ML-r2SCAN+rVV10 predicts that KRbSnS3 (C2/m) has an E_form (SOC) of -1.11 eV/atom.

ML-DFT-HSE06 gives AcLa3Zn2O8 (C2/c) a theoretical density of 6.76 g/cm^3.

ML-DFT-r2SCAN gives Al2Cu2Mg (P4/mbm) a −Re(ε)/Im(ε) at a wavelength of 633 nm of 0.50.

ML-DFT-r2SCAN gives YLa₂Ga₂ (I4/mmm) an interband ε2 at 1 eV of 34.9.

ML-DFT-r2SCAN gives Ba₂AlSn₄Pd₄Au₃ (P-3m1) an unscreened free-electron (Drude) plasma energy of 4.61 eV.

ML-DFT-r2SCAN predicts that CaLa₂Mg₉AgPd₆ (P1) has a total solar absorptance of an opaque surface of 30.6 %.

ML-DFT-r2SCAN predicts that CaCo₂V₉ (I4₁/amd) has a minimum plasma frequency of 1.58 eV.

ML-DFT-r2SCAN predicts that Hf₂PtAl₃ (R-3m) has an E_form (SOC) of -0.83 eV/atom.

ML-DFT-r2SCAN predicts that barium lead oxide (001) (Pnma) has an estimated band gap at the surface of 0.47 eV.

ML-r2SCAN with spin–orbit coupling gives C₂H₇N₄SCl (P-1) a spin-splitting coefficient α for conduction electrons of 0.0000 eV Å.

ML-DFT-r2SCAN predicts that Ti₂ReSi₆ (C222) has a position of the lowest plasmon resonance of 20.7 eV.

ML-r2SCAN+rVV10 predicts that Zr₂RhTa₄S₁₂ (C2/m) has a ħω_p (max) of 2.70 eV.